Machine-learning estimates, not calculations

Pd(001) on NbSi2(11−21) (C40 structure) was studied in estimated r2SCAN+rVV10 (remark: this method has passed no lab check, and failed one on pairs that react), where its work of separation equals 4.35 J/m².
Within estimated r2SCAN+rVV10, cubic ThN(100)/hexagonal Ta<sub>5</sub>N<sub>6</sub>(0001) is found to have a work of separation of 2.19 J/m².
cubic ScPd<sub>3</sub>(100)/rhombohedral CaCN<sub>2</sub>(01-12) was studied in estimated r2SCAN+rVV10 (remark: this method failed a lab check: work of separation), where its work of separation equals 1.02 J/m².
Within estimated r2SCAN+rVV10, orthorhombic Cu<sub>2</sub>SnTe<sub>3</sub>(010)/trigonal Te(10-10) (remark: this method failed a lab check: work of separation) is found to have a work of separation of 0.47 J/m².
cubic ZnSe(100)/cubic BaTe(100) was studied in estimated r2SCAN+rVV10, where its work of separation equals 0.57 J/m².
Within estimated r2SCAN+rVV10, Fm-3m Ir2P(111) on P-62m TaN(10-10) is found to have a work of separation of 3.8 J/m².
Within estimated r2SCAN+rVV10, hexagonal ThNi<sub>2</sub>(10-11)/rhombohedral TlErS<sub>2</sub>(0001) (remark: this method failed a lab check: work of separation) is found to have a work of separation of 1.21 J/m².
orthorhombic MoGe<sub>2</sub>(100)/tetragonal MgSiAs<sub>2</sub>(110) was studied in estimated r2SCAN+rVV10 (remark: this method failed a lab check: work of separation), where its work of separation equals 1.48 J/m².
Within estimated r2SCAN+rVV10, cubic Ta(110)/orthorhombic Ru<sub>5</sub>Si<sub>3</sub>(110) is found to have a work of separation of 5.13 J/m².
Within estimated r2SCAN+rVV10, cubic ScSe(100)/tetragonal CuPN<sub>2</sub>(101) (remark: this method failed a lab check: work of separation) is found to have a work of separation of 2.26 J/m².
monoclinic Ir<sub>4</sub>Si<sub>5</sub>(10-1)/hexagonal HfB<sub>2</sub>(0001) was studied in estimated r2SCAN+rVV10, where its work of separation equals 4.65 J/m².
Within estimated r2SCAN+rVV10, tetragonal TiSb<sub>2</sub>(112)/cubic BP(111)A (remark: this method failed a lab check: work of separation) is found to have a work of separation of 1.78 J/m².